Estimates from a network trained on simulations (not calculations).

We ran ML-r2SCAN+rVV10 on the Au(100)/1L BiOCl contact and found that its work of adhesion W$_{adh}$ for rigid separation is 0.4 J/m².